Machine-learning estimates, not calculations

With surrogate r²SCAN+rVV10, we obtain for RuAl(110) with a WB(001) overlayer a work of separation of 5 J/m². Calculations on the Ir(111)–B-ended aluminium diboride-type HfB2(0001) interface with surrogate r²SCAN+rVV10 (remark: this method has passed no lab check, and failed one on pairs that react) yield a work of separation of 4.86 J/m². With surrogate r²SCAN+rVV10, we obtain for Fm-3m YPo(100) on Cc Cu2GeS3(010) (remark: this method failed a lab check: work of separation) a work of separation of 1.64 J/m². With surrogate r²SCAN+rVV10, we obtain for ScAlN2(100) [wurtzite (11-20)] with a Ba5Nb4O15(0001) overlayer a work of separation of 1.08 J/m². With surrogate r²SCAN+rVV10, we obtain for PtGe(001) with a CrB4(100) overlayer a work of separation of 3.46 J/m². With surrogate r²SCAN+rVV10, we obtain for LaGa2(0001) with a Fe2B(001) overlayer a work of separation of 3.22 J/m². Calculations on I4/m CsAgO(110) on C2/m As2Te3(001) with surrogate r²SCAN+rVV10 yield a work of separation of 0.35 J/m². Calculations on Zn2SnO4(001) [spinel (100)] with a SiSe2(010) overlayer with surrogate r²SCAN+rVV10 yield a work of separation of 0.43 J/m². Calculations on AlInP2(100) [zincblende (110)] with a La2Pd2O5(100) overlayer with surrogate r²SCAN+rVV10 yield a work of separation of 1.58 J/m². Calculations on TaN(11-20) (P-62m) with a Ta2C(10-10) overlayer with surrogate r²SCAN+rVV10 yield a work of separation of 4.49 J/m². With surrogate r²SCAN+rVV10, we obtain for hexagonal NbN(10-12) with a ScSi(111) overlayer a work of separation of 2.83 J/m². Calculations on Ag(110) with a CaTi2O4(001) overlayer with surrogate r²SCAN+rVV10 yield a work of separation of 1.51 J/m². Calculations on TbZn(110) with an In(001) overlayer with surrogate r²SCAN+rVV10 yield a work of separation of 1.78 J/m². With surrogate r²SCAN+rVV10, we obtain for SrF2(110) with an Ag(100) overlayer (remark: this method failed a lab check: work of separation) a work of separation of 0.47 J/m². Calculations on Mg3Sb2(0001) with a Cu3Sn(100) overlayer with surrogate r²SCAN+rVV10 (remark: this method failed a lab check: work of separation) yield a work of separation of 1.07 J/m². With surrogate r²SCAN+rVV10, we obtain for Ac2O3(0001) with an Al(111) overlayer (remark: this method failed a lab check: work of separation) a work of separation of 1.14 J/m². With surrogate r²SCAN+rVV10, we obtain for RbCl(100) with a trigonal SiO2(01-11) overlayer a work of separation of 0.36 J/m². With surrogate r²SCAN+rVV10, we obtain for PtO2(100) with a TiAl(110) overlayer (remark: this method failed a lab check: work of separation) a work of separation of 5.41 J/m². With surrogate r²SCAN+rVV10, we obtain for MgI2(0001) with a CaCrO4(100) overlayer a work of separation of 0.23 J/m². With surrogate r²SCAN+rVV10, we obtain for ZrMo2(111) with a WB2(0001) overlayer a work of separation of 6.44 J/m². With surrogate r²SCAN+rVV10, we obtain for TaBO4(100) with a HfB2(0001) overlayer (remark: this method failed a lab check: work of separation) a work of separation of 3.06 J/m². Calculations on Nb2Se3(10-1) with a Ta4N5(001) overlayer with surrogate r²SCAN+rVV10 yield a work of separation of 1.14 J/m². Calculations on MoSe2(0001) with a K(111) overlayer with surrogate r²SCAN+rVV10 (remark: this method failed a lab check: work of separation) yield a work of separation of 0.62 J/m². With surrogate r²SCAN+rVV10, we obtain for PdSb2(100) with a Ta2N(0001) overlayer a work of separation of 3.06 J/m².